According to ML-r²SCAN+rVV10, Ni3Se4S2 (Pnnm) has an average lattice thermal conductivity κL at 300 K without isotope scattering (Boltzmann transport equation, r2SCAN) of 7.3 W/mK.
At the ML-r²SCAN+rVV10 level, SrSc4Bi2S14 (P1) (300 K) shows a lattice contribution to thermal conductivity in the isotopically pure limit of 1.39 W/mK.
According to ML-r2SCAN meta-GGA, Ag2ZnHfSe4 (I-42m) (at 300 K) has a lattice contribution to thermal conductivity in the isotopically pure limit of 0.61 W/mK.
According to ML-r²SCAN+rVV10, WOS (R3m) (300 K) has a lattice contribution to thermal conductivity in the isotopically pure limit of 128 W/mK.
At the ML-r2SCAN meta-GGA level, AuGa5Se8 (C2) shows an average lattice thermal conductivity κL at 300 K without isotope scattering (Boltzmann transport equation, r2SCAN) of 1.20 W/mK.
At the ML-r²SCAN+rVV10 level, Cs2Se (caesium selenide) (Fm-3m) (300 K) shows a lattice contribution to thermal conductivity in the isotopically pure limit of 1.47 W/mK.
At the ML-r²SCAN+rVV10 level, MgAl2SiP4 (Cm) shows an average lattice thermal conductivity κL at 300 K without isotope scattering (Boltzmann transport equation, r2SCAN) of 34 W/mK.
At the ML-r²SCAN+rVV10 level, Rb2GeAs2 (Ibam) (300 K) shows a lattice contribution to thermal conductivity in the isotopically pure limit of 1.16 W/mK.
At the ML-r²SCAN+rVV10 level, Mo2S5 (molybdenum(V) sulfide) (P1) (300 K) shows a lattice contribution to thermal conductivity in the isotopically pure limit of 23.5 W/mK.
According to ML-r²SCAN+rVV10, Rb2GaAlTe4 (P4212) (at 300 K) has a lattice contribution to thermal conductivity in the isotopically pure limit of 1.07 W/mK.
According to ML-r2SCAN meta-GGA, Al4Si9Sn3Sb5As15 (Pm) (temperature: 300) has an average lattice thermal conductivity κL at 300 K without isotope scattering (Boltzmann transport equation, r2SCAN) of 13.0 W/mK.
At the ML-r2SCAN meta-GGA level, SrCa3Ti4O12 (Pm) (300 K) shows a lattice contribution to thermal conductivity in the isotopically pure limit of 2.99 W/mK.
At the ML-r2SCAN meta-GGA level, Cu2MgIn2S5 (Cm) shows an average lattice thermal conductivity κL at 300 K without isotope scattering (Boltzmann transport equation, r2SCAN) of 5.9 W/mK.
At the ML-r2SCAN meta-GGA level, Be2GaAsSe2 (Cmc21) (temperature: 300) shows an average lattice thermal conductivity κL at 300 K without isotope scattering (Boltzmann transport equation, r2SCAN) of 38 W/mK.
According to ML-r2SCAN meta-GGA, BaMgSn2Te2O12 (P312) has an average lattice thermal conductivity κL at 300 K without isotope scattering (Boltzmann transport equation, r2SCAN) of 6.0 W/mK.
At the ML-r2SCAN meta-GGA level, Zn3SiAs2S2 (P-4m2) shows an average lattice thermal conductivity κL at 300 K without isotope scattering (Boltzmann transport equation, r2SCAN) of 15.0 W/mK.
At the ML-r2SCAN meta-GGA level, double perovskite Sr2CuIrO6 (300 K) shows a lattice contribution to thermal conductivity in the isotopically pure limit of 2.37 W/mK.
According to ML-r²SCAN+rVV10, TaNbAg6S4O4 (P-4m2) (at 300 K) has a lattice contribution to thermal conductivity in the isotopically pure limit of 0.75 W/mK.
According to ML-r2SCAN meta-GGA, Ba3PaTa5O18 (P321) (300 K) has a lattice contribution to thermal conductivity in the isotopically pure limit of 2.11 W/mK.
At the ML-r2SCAN meta-GGA level, Zr2TiO6 (C2/c) (temperature: 300) shows an average lattice thermal conductivity κL at 300 K without isotope scattering (Boltzmann transport equation, r2SCAN) of 4.4 W/mK.
At the ML-r2SCAN meta-GGA level, MnAuF5 (P-1) (300 K) shows a lattice contribution to thermal conductivity in the isotopically pure limit of 2.16 W/mK.
At the ML-r2SCAN meta-GGA level, CdAl2Te4 (I-42m) shows an average lattice thermal conductivity κL at 300 K without isotope scattering (Boltzmann transport equation, r2SCAN) of 4.8 W/mK.
At the ML-r2SCAN meta-GGA level, In5TeAuSe7 (R3) shows an average lattice thermal conductivity κL at 300 K without isotope scattering (Boltzmann transport equation, r2SCAN) of 0.38 W/mK.
At the ML-r²SCAN+rVV10 level, Li2ReBr6 (C2/m) (300 K) shows a lattice contribution to thermal conductivity in the isotopically pure limit of 1.13 W/mK.
At the ML-r²SCAN+rVV10 level, BaCu2GeS4 (P3_121) shows an average lattice thermal conductivity κL at 300 K without isotope scattering (Boltzmann transport equation, r2SCAN) of 2.09 W/mK.
According to ML-r2SCAN meta-GGA, Bi3SbS6 (P2_1/m) (300 K) has a lattice contribution to thermal conductivity in the isotopically pure limit of 0.83 W/mK.
At the ML-r²SCAN+U level, Mg2V5O15 (P2/c) (300 K) shows a lattice contribution to thermal conductivity in the isotopically pure limit of 2.14 W/mK.
At the ML-r2SCAN meta-GGA level, In(SO4)(OH) (C2/c) (300 K) shows a lattice contribution to thermal conductivity in the isotopically pure limit of 2.57 W/mK.
At the ML-r²SCAN+rVV10 level, BaSrCe4Mn2S10 (P2_1/c) (300 K) shows a lattice contribution to thermal conductivity in the isotopically pure limit of 1.02 W/mK.
According to ML-r2SCAN meta-GGA, Ag2ZnSiSe2S2 (P-1) (300 K) has a lattice contribution to thermal conductivity in the isotopically pure limit of 0.51 W/mK.
At the ML-r2SCAN meta-GGA level, Sr2PO3N (C2/c) (300 K) shows a lattice contribution to thermal conductivity in the isotopically pure limit of 1.67 W/mK.
According to ML-r2SCAN meta-GGA, Ca3Mn3SiSbP8 (P-1) (300 K) has a lattice contribution to thermal conductivity in the isotopically pure limit of 2.22 W/mK.